- Cu₃POSe₃ (Cm), F dopant on an O site: ML-r2SCAN with HSE06 band edges (remark: further charges may be stable) (−/0) charge transition level above the VBM 0.43 eV
- amorphous 59.1Al₂O₃–22.7B₂O₃–18.2SiO₂ (mol%): ML-r²SCAN (remark: a learned potential made the glass) low-frequency dielectric constant 6.71
- PbPaZrCrO₇ (P4₁), (100)-oriented surface: ML-r²SCAN VBM depth below vacuum 5.04 eV
- C2/c LuNbO4(22-1) on I4/mmm Ba2ZnN2(101): ML-r2SCAN+rVV10 with HSE06 band edges valence band offset Ev(LuNbO₄) − Ev(Ba₂ZnN₂) -3.90 eV
- Sr₄RhAu (P4/mmm): ML-r²SCAN K0 27.7 GPa
- amorphous 69.3HfO₂–24.8La₂O₃–5.9Al₂O₃ (mol%): ML-r2SCAN+rVV10 (remark: a learned potential made the glass) Young's modulus E 112 GPa
- SrNi₂H₂ (P3̄m1), (101̄1)-oriented surface: ML-r²SCAN γ_surf 0.82 J/m^2
- SrTi₂Cu₂Si₂O₁₁ (P4nc), (001)-oriented surface, from the bulk band edges: ML-r2SCAN+U VBM depth below vacuum 4.27 eV
- a-As₃₁Si₂₅Se₃₆Te₈: ML-r2SCAN+D3 (remark: a learned potential made the glass) energy of formation -0.13 eV per atom
- CdBi₂Se₂S₂ (P2₁/m): ML-r2SCAN+rVV10 formation energy per atom -0.52 eV per atom
- ZnInGa2 (P21/m), (201) surface: ML-r²SCAN ΔE_ads(H₂O) at the r²SCAN level -0.25 eV
- NiGaGe (Fddd): ML-r²SCAN predicted VBM–CBM gap 0.00 eV
- KNbSe₂ (P6₃/mmc), neutral Se-site vacancy, selenium-rich environment: ML-r2SCANh energy of formation 4.12 eV
- Be(0001)/orthorhombic perovskite-type LaScO₃(001) interface: ML-r2SCAN+rVV10 (remark: this method failed a lab check) W_sep 1.50 J/m^2
- Cd(0001)/rutile-type MgF₂(101) interface: ML-r2SCAN+rVV10 with HSE06 band edges n-SBH 2.63 eV
- HoMg(100)/Li₂S(111) stack: ML-r2SCAN+rVV10 with HSE06 band edges (remark: this method failed a lab check; 4f levels left out) n-SBH 0.53 eV
- amorphous Ga77Mg23 oxide: ML-r2SCAN+rVV10 (remark: a learned potential made the glass) formation energy E_f -2.20 eV per atom
- CdDy2S4 (I-42d), (100) surface: ML-r²SCAN (remark: 4f levels left out) VBM depth below vacuum 5.74 eV
- Pt₃Sn(111)/Fe2P-type Pd₂Si(112̄1) interface: ML-r2SCAN+rVV10 (remark: this method failed a lab check) W_sep 3.02 J/m^2
- a-Y₀.₅Si₀.₃₁Mg₀.₁₉O₁.₄₄₆N₀.₀₇₆: ML-r²SCAN (remark: a learned potential made the glass) energy of formation -3.29 eV per atom
- Rh (Fm-3m), dilute Ga solute: ML-r²SCAN solution energy relative to the elemental solute -1.23 eV
- Hg₀.₂₅Mg₀.₇₅S₀.₇₅Se₀.₂₅/GaAs interface on GaAs(001): ML-HSE06 + SOC (remark: this method failed a lab check) valence band offset Ev(Hg₀.₂₅Mg₀.₇₅S₀.₇₅Se₀.₂₅) − Ev(GaAs) -1.53 eV
- Ba₄CaTe₅ (I4/mmm), (001)-oriented surface, from the bulk band edges: ML-r2SCAN+rVV10 VBM depth below vacuum 4.49 eV
- Mg₆AgAu (P6̄m2): ML-r²SCAN shear modulus 26.2 GPa